Machine-learning estimates, not calculations

ML-estimated HSE06 run on 4H-SiC, nearest-neighbour pair of one Sc atom in place of a host C atom and the Al-on-Si substitution (remark: shallow levels aren't counted) finished: transition level above valence band (+1/0) = 1.11 eV
estimated HSE06 run on polar orthorhombic HfO2 (Pca21), Sc_Hf-Li_i pair finished: charge-conserving binding energy for Sc_Hf(-1) + Li_i(-1) → Sc_Hf–Li_i(-2) = 0.1 eV
ML-estimated HSE06 run on wurtzite GaN (P63mc), Ge on Ga's site next to interstitial Cu finished: pair binding energy for a Fermi level at mid-gap = -0.41 eV
ML-HSE06 run on alpha-Al2O3 (R-3c), P on Al's site next to interstitial Cu (remark: shallow levels aren't counted) finished: transition level above valence band (+1/-1) = 5.48 eV